Estimates from a network trained on simulations for known or invented materials

Formula; Space group; System; Method; Remark; Result
B0.53W0.25Ti0.17Mo0.05 glass; -; -; ML-r2SCAN; a learned potential made the glass; formation energy -0.28 eV/atom
In0.125Ga0.875As/Si0.53125Ge0.46875 on InP(001); -; -; ML-HSE06 + spin-orbit coupling; this method failed a lab check; hole barrier from the first layer into the second -0.19 eV
Au(111)/NbC(001) interface; -; -; ML-r²SCAN+rVV10; this method failed a lab check; work of separation 1.81 J/m²
CeZnGe2; I4/mmm; (001) surface; ML-r2SCAN; -; surface energy 1.19 J/m²
(010) Mg2TiO5 surface; Imm2; from the bulk band edges; ML-HSE06; -; ionization potential 7.21 eV
Tb2O(SO3)2; P42/ncm; -; ML-r2SCAN; -; mean electron mass 1.36 electron masses
Cu2ZnWO6; R3; -; ML-r2SCAN; -; hole mass 4.5 m_e
AcGaI6; R-3m; -; ML-r2SCAN; -; hole mass 1.26 m_e
Co0.37Se0.34Ta0.29 glass; -; -; ML-r2SCAN; a learned potential made the glass; static dielectric constant 17.3
Cr20Ga3GeRh24; Immm; -; ML-r2SCAN; -; predicted band gap 0.00 eV
(010) La6CTe5 surface; C2/m; -; ML-r2SCAN; -; work function 2.80 eV
Ni3Hf3Mn4Rb2O18; P3; -; ML-HSE06, on the structure from r²SCAN+U; -; electronic permittivity 4.34
C34H22Te4; C2/m; -; ML-r²SCAN+rVV10; -; hole mass 2.49 m_e
RbInTe2; I4/mcm; -; ML-r2SCAN; -; electronic permittivity by r2SCAN 6.31
Mg2CuSn; P21/m; (10-2) surface; ML-r2SCAN; -; adsorption energy of NH3 by r2SCAN -0.83 eV
amorphous Sr0.8Zn0.2O1 on monolayer MoS2; -; -; ML-r²SCAN with hybrid band edges; "a learned potential made the glass; this method failed a lab check"; electron barrier 2.80 eV